# Properties predicted by machine learning for possibly hypothetical materials (not first-principles results)

orthorhombic Nb3V2In2Ge5 (Cmcm) was studied in ML-r²SCAN+rVV10, where its elastic shear modulus equals 88 GPa. Within ML-r²SCAN+rVV10, P6322 CaTa4O11(11-20) on I-42m Zr3GeO8(101) (remark: this method failed a lab check) is found to have a work of interfacial separation of 2.2 J m-2. Within ML-r²SCAN+U, the (103) face of orthorhombic Ce7Cu2O16 (Fddd) is found to have an ionisation energy of 6.1 eV. Within ML-HSE06 hybrid DFT, tetragonal YBiS (P4/nmm) is found to have an estimated energy gap of 0.0 eV. Within ML-HSE06 hybrid DFT, monoclinic Ca4Ti3O10 (C2/c) is found to have an estimated energy gap of 3.9 eV. Ba(110) on a ZnO(10−10) substrate was studied in ML-r²SCAN+rVV10 with HSE06 band edges, where its Schottky barrier to the conduction band equals -0.5 eV. PtSnS4 (P2/m) was studied in ML-r²SCAN and r²SCAN+rVV10, where its ε(0) equals 13. hexagonal Sc3In4GaNi5Ir (P-6m2) was studied in ML-GGA-PBEsol, where its elastic shear modulus equals 38 GPa.